Please note that all values here are machine-learned estimates of the indicated method's results, not actual calculations or measurements. Some random noise has been added.

ML-predicted r2SCAN puts the interfacial work of separation (both surfaces relaxed, impurity retained by the one that binds it more strongly) for YAlO3(100) (orthorhombic perovskite structure) coated with Ta(110), with S impurities at 1.2e15 cm⁻² at the boundary (remark: not checked against measurements) at 0.30 J/m².
The ML-predicted r2SCAN+rVV10 data give the relaxed work of adhesion for the Rh(111)/PtCoO2(01-12) (delafossite structure) boundary decorated with Si at 7.2 atoms per nm² (remark: this method has passed no lab check, and failed one on pairs that react) as 2.75 J/m2.
Using ML-predicted r2SCAN+rVV10, we find that the work of separation (relaxed separated slabs minus the joined interface, per unit area, with the impurity on its preferred side) for Au(111) on SrO-ended cubic perovskite-type SrTiO3(001) with 2.2e14 atoms/cm² of B where the two meet (remark: this method failed a lab check: a work of adhesion's change between two substrates) is 1.3 J/m².
Checked the ML-predicted r2SCAN separation energy per unit area (after relaxation, impurity kept on the side that minimizes the energy) for N-ended tungsten carbide-type TaN(0001) covered first with Cr at a dose of 4.7e14 cm^-2 and then with Cr(110) (remark: not checked against measurements) and got 2.94 J/m2.
If you need the interfacial work of separation (both surfaces relaxed, impurity retained by the one that binds it more strongly) for Co-ended FeSi-type CoSi(111) covered first with 14.1 atoms/nm² of Cl and then with W(110) (remark: this method has passed no lab check, and failed one on pairs that react), ML-predicted r2SCAN+rVV10 gives 1.4 J/m².
Method: ML-predicted r2SCAN+rVV10; property: relaxed work of adhesion; structure: the Ga(010)/rutile-type MgF2(110) boundary decorated with 5.9 S atoms per square nanometre (remark: this method failed a lab check: a work of adhesion's change between two substrates); value: 0.33 J/m².
The ML-predicted r2SCAN+rVV10 result for the relaxed work of adhesion of Cu(111) on MnP-type NiGe(210) with a sheet density of 3.0e14 H atoms per cm² trapped beneath the film (remark: this method has passed no lab check, and failed one on pairs that react) is 2.5 J/m2.
Applied to the Ru(0001)/YF3(001) (β-YF3 structure) junction incorporating C at a dose of 8.0e14 cm^-2 (remark: not checked against measurements), ML-predicted r2SCAN gives the work of separation (relaxed, with the impurity staying on whichever surface gives the lower energy) as 0.01 J/m².
